Rough figures, taken from calculations and perturbed at random

| compound | space group | case | functional | remark | result |
|---|---|---|---|---|---|
| alpha-aluminum oxide | #167 | La_Al-Ge_Al pair | approximate HSE06 hybrid DFT | some electrons of Ge_Al–La_Al(-3) may be the host's own | transition level (1-/3-) above E_v 7.52 eV |
| beta-Si3N4 | P63/m | interstitial O next to interstitial O | approximate HSE06 hybrid DFT | O_i–O_i can rearrange into a lower defect | pairing energy for O_i^1- + O_i^0 -> (O_i-O_i)^1- (positive if bound) 2.26 eV |
| m-zirconium dioxide | - | Hf_Zr-C_O pair | approximate HSE06 hybrid DFT | C_O–Hf_Zr(+6) may not be converged; C_O(+6) may not be converged | pairing energy for C_O^6+ + Hf_Zr^0 -> (C_O-Hf_Zr)^6+ (positive if bound) 0.31 eV |
| GaN (gallium(III) nitride) | - | F_N-C_Ga pair | approximate HSE06 hybrid DFT | - | pairing energy for C_Ga^1+ + F_N^2+ -> (C_Ga-F_N)^3+ (positive if bound) 1.41 eV |